Compound, Space group, Theory, Incompressibility [GPa]
Mn6YSi6, P6/mmm, ML-GGA-PBEsol, 184
W4Ti, C2/m, ML-r²SCAN, 270
Ti3H3O2N4I, P-1, ML-r2SCAN+rVV10, 44
CuMg2GaTe4, I-42m, ML-r²SCAN, 44
Sc2Ca7O10, Pca21, ML-r²SCAN, 116
SnCaLi2O4, P1, ML-r2SCAN+rVV10, 91
Ac3PrNb2Bi6O24, P-3m1, ML-r²SCAN, 125
Ga2Al4Ca3, Pc, ML-r²SCAN, 53
GdAlSi3Mo2Ir2, Pm, ML-r²SCAN, 191
Ni3Nb2Ge3, I4/mmm, ML-r2SCAN+rVV10, 196
GaNbO3, Fd-3m, ML-r²SCAN, 148
ScMg4Au3Zn2, P4/mmm, ML-r²SCAN, 80